Estimated by a model fitted to DFT

{"formula": "Ag(111) on YAlO3(010) (orthorhombic perovskite structure)", "xc": "ML-estimated r2SCAN+rVV10", "remark": "this method failed a lab check: a work of adhesion's change between two substrates", "work of separation [J/m²]": 1.4}
{"formula": "cubic Pd(111)/tetragonal Ir3Si(110) junction", "xc": "ML-estimated r2SCAN+rVV10", "work of separation [J/m²]": 4.48}
{"formula": "cubic NiAl(111)/rhombohedral CuCrO2(1-102) junction", "xc": "ML-estimated r2SCAN+rVV10", "remark": "this method failed a lab check: work of separation", "work of separation [J/m²]": 1.74}
{"formula": "cubic HoTl(100)/cubic RbF(100) junction", "xc": "ML-estimated r2SCAN+rVV10", "remark": "this method failed a lab check: work of separation", "work of separation [J/m²]": 0.63}
{"formula": "cubic ScPt(110)/cubic ZnSe(110) junction", "xc": "ML-estimated r2SCAN+rVV10", "remark": "this method failed a lab check: work of separation", "work of separation [J/m²]": 1.4}
{"formula": "Pbca PdSe2(001) on F-43m CdS(100)", "xc": "ML-estimated r2SCAN+rVV10", "work of separation [J/m²]": 0.49}
{"formula": "cubic Ge(100)/orthorhombic AlO2H(100) junction", "xc": "ML-estimated r2SCAN+rVV10", "work of separation [J/m²]": 0.52}
{"formula": "cubic Cu(100)/cubic Ca3SnO(110) junction", "xc": "ML-estimated r2SCAN+rVV10", "remark": "this method failed a lab check: work of separation", "work of separation [J/m²]": 1.4}
{"formula": "cubic PaIr3(111)/TaN(10-11) (P-6m2) junction", "xc": "ML-estimated r2SCAN+rVV10", "work of separation [J/m²]": 4.59}
{"formula": "hexagonal Nb3Se4(10-10)/tetragonal TiH2(101) junction", "xc": "ML-estimated r2SCAN+rVV10", "work of separation [J/m²]": 1.27}
{"formula": "orthorhombic CrB4(101)/tetragonal InGaP2(100) [zincblende (110)] junction", "xc": "ML-estimated r2SCAN+rVV10", "remark": "this method failed a lab check: work of separation", "work of separation [J/m²]": 1.64}
{"formula": "tetragonal V5Si3(101)/hexagonal Mg(0001) junction", "xc": "ML-estimated r2SCAN+rVV10", "work of separation [J/m²]": 2.23}
{"formula": "Fm-3m VN(100) on Pnma Ni3B(010)", "xc": "ML-estimated r2SCAN+rVV10", "work of separation [J/m²]": 3.06}
{"formula": "tetragonal Ta2Ni(211)/hexagonal Cr2AlC(0001) junction", "xc": "ML-estimated r2SCAN+rVV10", "work of separation [J/m²]": 5.47}
{"formula": "P-3m1 Ni2In3(10-10) on P21 HfZrO4(10-2) [ferroelectric hafnia (210)]", "xc": "ML-estimated r2SCAN+rVV10", "remark": "this method failed a lab check: work of separation", "work of separation [J/m²]": 1.17}
{"formula": "cubic Rh2P(111)/hexagonal LaGa2(0001) junction", "xc": "ML-estimated r2SCAN+rVV10", "work of separation [J/m²]": 2.68}
{"formula": "tetragonal Ni3P(110)/cubic NbN(100) junction", "xc": "ML-estimated r2SCAN+rVV10", "work of separation [J/m²]": 2.36}
{"formula": "hexagonal MoC(10-10)/rhombohedral Zn2SiO4(11-20) junction", "xc": "ML-estimated r2SCAN+rVV10", "remark": "this method failed a lab check: work of separation", "work of separation [J/m²]": 1.45}
{"formula": "P21/c Pt5Se4(001) on I-43d Th3Sb4(110)", "xc": "ML-estimated r2SCAN+rVV10", "remark": "this method failed a lab check: work of separation", "work of separation [J/m²]": 1.75}
{"formula": "hexagonal Na3P(10-10)/orthorhombic SrCO3(100) junction", "xc": "ML-estimated r2SCAN+rVV10", "work of separation [J/m²]": 0.85}
{"formula": "cubic ZrIr3(111)/monoclinic TaTe2(20-1) junction", "xc": "ML-estimated r2SCAN+rVV10", "work of separation [J/m²]": 1.74}
{"formula": "rhombohedral LiCoO2(0001)/rhombohedral MgTiO3(01-12) junction", "xc": "ML-estimated r2SCAN+rVV10", "work of separation [J/m²]": 1.19}
{"formula": "cubic NdHg(110)/hexagonal Ta2GaC(0001) junction", "xc": "ML-estimated r2SCAN+rVV10", "work of separation [J/m²]": 3}
{"formula": "orthorhombic BiTi8O7(010)/hexagonal Ta2GaC(0001) junction", "xc": "ML-estimated r2SCAN+rVV10", "work of separation [J/m²]": 3.53}
{"formula": "cubic LaRu2(110)/cubic ZrW2(110) junction", "xc": "ML-estimated r2SCAN+rVV10", "work of separation [J/m²]": 5.56}
{"formula": "orthorhombic AlInN2(100) [wurtzite (11-20)]/orthorhombic InGaN2(100) [wurtzite (11-20)] junction", "xc": "ML-estimated r2SCAN+rVV10", "work of separation [J/m²]": 4.11}
{"formula": "Pt3Sn(111) in contact with CaWO4(001)", "xc": "ML-estimated r2SCAN+rVV10", "remark": "this method failed a lab check: a work of adhesion's change between two substrates", "work of separation [J/m²]": 0.49}
{"formula": "rhombohedral KPrTe2(10-14)/cubic NaF(100) junction", "xc": "ML-estimated r2SCAN+rVV10", "work of separation [J/m²]": 0.33}
{"formula": "cubic GaAs(111)B/rhombohedral TlErS2(0001) junction", "xc": "ML-estimated r2SCAN+rVV10", "work of separation [J/m²]": 0.38}
{"formula": "tetragonal FeNi(101)/cubic Rb2Te(110) junction", "xc": "ML-estimated r2SCAN+rVV10", "remark": "this method failed a lab check: work of separation", "work of separation [J/m²]": 0.8}
{"formula": "orthorhombic TiSi(210)/tetragonal K2PdCl4(001) junction", "xc": "ML-estimated r2SCAN+rVV10", "remark": "this method failed a lab check: work of separation", "work of separation [J/m²]": 0.97}
{"formula": "tetragonal ZnSb2O6(100)/tetragonal Mg2NF(001) junction", "xc": "ML-estimated r2SCAN+rVV10", "work of separation [J/m²]": 1.21}